WN on Cd2SeTe(001) was studied in ML-r2SCAN meta-GGA, where its interfacial energy γ equals -0.66 J/m². YIr2 on InP(110) was studied in ML-r2SCAN meta-GGA, where its interfacial energy γ equals 0.24 J/m². Within ML-r2SCAN meta-GGA, a MoRh3/diamond(110) Schottky contact is found to have an interfacial energy γ of 4.17 J/m². Within ML-r2SCAN meta-GGA, a Nb3In/4H-SiC(0001) Schottky contact is found to have an interfacial energy γ of 1.29 J/m².